These calculated values have been blurred a little, so none is exact.

Based on approximate DFT-r2SCAN, the unrelaxed work of separation for crystalline Mo₃Pt in contact with amorphous Al₂O₃, interfacial oxygen 2 nm⁻² (remark: a learned potential made the glass) is estimated at 2.0 J m-2.
Next is SnS monolayer on an IrO₂(110) electrode (remark: the sheet didn't stay whole), where approximate r2SCAN+rVV10 puts the unrelaxed work of separation W_sep at about 2.65 J m-2.
Question: For monolayer MoS2 on Ta(100) (remark: the sheet didn't stay whole), what is the unrelaxed work of separation W_sep in approximate r2SCAN+rVV10? Answer: 3.3 J m-2.
Evaluating the unrelaxed work of separation W_sep for h-BN monolayer on an As(011̄2) electrode with approximate r2SCAN+rVV10 gives about 0.03 J m-2.
When PdS₂ monolayer on a Pt(110) electrode (remark: the sheet didn't stay whole) is treated with approximate r2SCAN+rVV10, the unrelaxed work of separation W_sep is 2.3 J m-2.
Going by approximate DFT-r2SCAN, the unrelaxed work of separation for Ga₃Ba in contact with amorphous SiO₂ (remark: a learned potential made the glass) should be 0.74 J m-2.
At the approximate r2SCAN+rVV10 level, the unrelaxed work of separation W_sep for BiOCl monolayer on a HfSiS electrode is about 0.4 J m-2.
[approximate DFT-r2SCAN] The unrelaxed work of separation for crystalline TaZr in contact with amorphous HfSiO₄, interfacial oxygen 2 nm⁻² (remark: a learned potential made the glass) is about 2.73 J m-2.
